crystal & symmetry & method & elastic modulus [GPa] \\
\hline
KAlGe5P3 & Imm2 & ML-DFT (r2SCAN) & 61 \\
tetragonal Sm8RhPd7Sb16 & I-4m2 & ML-DFT (r2SCAN) & 85 \\